crystal; symmetry; functional; remark; result
film of cobalt aluminide (111) on hexagonal molybdenum ditelluride (0001); -; ML-r²SCAN+rVV10 with HSE06 band edges; this method failed a lab check; n-type barrier height 0.40 eV
Ga3 Ni28 Si2 Sn2 Ti1; Pmm2; ML-r²SCAN; -; rigidity modulus 90 GPa